Within ML-DFT-r2SCAN, a neutral vacant Ge site (VGe) in CaNiGe (#62) (Ge-rich) is found to have a defect formation energy of 2.63 eV.
the interface of Si1−xGex (x = 0.78125) with Si0.78125Ge0.15625Sn0.0625, (001) orientation, at the in-plane lattice constant of Si0.71875Ge0.28125 was studied in ML-HSE06 with spin–orbit coupling (remark: this method failed a lab check), where its valence band offset E_v(first layer) − E_v(second layer) equals 0.41 eV.
bcc Na (100) on top of orthorhombic BaH2 (011) was studied in ML-r2SCAN+rVV10 with HSE06 band edges (remark: this method failed a lab check), where its electron Schottky barrier equals 0.75 eV.
Within ML-r2SCAN+rVV10, glassy (TiO2)0.742(Al2O3)0.17(Y2O3)0.088 (remark: a learned potential made the glass) is found to have a Young's modulus of 131 GPa.
Within ML-r2SCAN+rVV10, glassy Si0.56Al0.35Sr0.09O0.694N0.694 (remark: a learned potential made the glass) is found to have a mass per unit volume of 3.10 g cm⁻³.
A Sn substitutional on Ga (SnGa) in Mg2GaPN4 (#31) (in the growth that favours it most) was studied in ML-r2SCAN with HSE06 band edges (remark: further charges may be stable), where its defect formation energy with E_F halfway between the VBM and CBM equals 1.39 eV.
Within ML-DFT-HSE06, Mg7Mn5V4O16 (#115) is found to have an estimated energy band gap of 2.47 eV.
Within ML-DFT-r2SCAN, NiSbP (#71) is found to have an estimated energy band gap of 0.00 eV.